Estimates from a network trained on simulations (not simulated directly).

Ba2LaAlO5 (space group P21, No. 4), (101) facet by ML-r2SCAN+rVV10 => surface formation energy 1.05 J m⁻²
PdGa5/Ge(001) Schottky junction by ML-r2SCAN with HSE06 band edges (remark: this method failed a lab check) => electron injection barrier 0.65 eV
amorphous Al75As25 oxynitride with 30% N by ML-DFT-HSE06 (remark: a learned potential made the glass) => estimated electronic gap counting tail states 3.78 eV
HfZrGeC (space group R-3m, No. 166) by ML-DFT-r2SCAN => ρ(300 K) 24.8 μΩ·cm
sodium trisilicate (space group C2/c, No. 15), neutral O vacancy defect (VO), at the O-rich extreme by ML-DFT-r2SCAN => defect formation enthalpy ΔH_f 5.70 eV
MgRu5Mn6 (space group Immm, No. 71), (112) facet by ML-DFT-r2SCAN => electron work function 4.23 eV
ZrOs2/ZnO(000-1) Schottky junction by ML-r2SCAN with HSE06 band edges (remark: this method failed a lab check) => electron injection barrier 0.19 eV
amorphous Ge50Si5Sb7Te38 by ML-r2SCAN+rVV10 (remark: a learned potential made the glass) => E_form 0.09 eV/atom